In place of calculations or measurements, all entries below give a machine-learned model's estimate of what the named method would yield. Some random noise has been added.

In this work, the segregation energy (dopant energy at the best interface site minus that inside the semiconductor) for substitutional Se on the Ge site at the interface between V3Si and Ge(110) (remark: an idealized interface) at the ML-estimated r2SCAN level is -2.67 eV.
Density functional theory with ML-estimated r2SCAN puts the interfacial segregation energy for the CaGe (CrB type)/Ge(001) interface with the Co interstitial (remark: an idealized interface) at -1.15 eV.
Question: For one As atom in place of a host Si atom at the interface of Si(111) with an overlayer of TiGe2 (C54) (remark: an idealized interface), what is the segregation energy (best interface site versus semiconductor bulk, negative values favour pile-up) in ML-estimated r2SCAN? Answer: -0.3 eV.
For an interstitial Zr atom at the junction of Hf3Ge2 (U3Si2 type) and Ge(110) (remark: an idealized interface), we find the ML-estimated r2SCAN dopant segregation energy (best interface site relative to the semiconductor interior, negative if the interface is preferred) to be -3.36 eV.
For substitutional Si on the Ge site at the junction of Er5Si3 and Ge(001) (remark: an idealized interface), the dopant segregation energy expected from ML-estimated r2SCAN is -0.24 eV.
For an interface between LaSi2 and SiGe(110) containing B occupying one Si site (remark: an idealized interface), we find the ML-estimated r2SCAN best-site segregation energy to be -0.39 eV.
The ML-estimated r2SCAN functional places the segregation energy per atom (most stable interface position minus a position inside the semiconductor) for Sb on the Si sublattice located at the SiGe(001)/amorphous Si0.6Ca0.4O1.16N0.29 boundary (remark: an idealized interface; a learned potential made the glass) at -0.3 eV.
Turning to Al on a host lattice site at an interface site in the amorphous Al2Mg2O5/Si(001) stack (remark: an idealized interface; a learned potential made the glass), the ML-estimated r2SCAN interfacial segregation energy amounts to -1.0 eV.
ML-estimated r2SCAN segregation energy (minimum dopant energy over interface sites minus its energy within the semiconductor) for a single Li interstitial at the Ta (bcc)/Si(110) interface (remark: an idealized interface): -0.8 eV.
Note on interstitial Au placed at the Ta (bcc)-on-Si(110) interface (remark: an idealized interface): segregation energy with ML-estimated r2SCAN is about -3.11 eV.
At the ML-estimated r2SCAN level, the interface segregation energy for substitutional C on the Ge site at the interface that Ge(001) forms with amorphous Zr0.8Sc0.2O1.9 (remark: an idealized interface; a learned potential made the glass) is about -1.1 eV.
